| Formula | Theory | Remark | Work of separation [J/m²] |
|---|---|---|---|
| orthorhombic Ru₅Si₃(100) on hexagonal YCo₅(101̄0) | ML-r2SCAN+rVV10 | this method failed a lab check | 4.60 |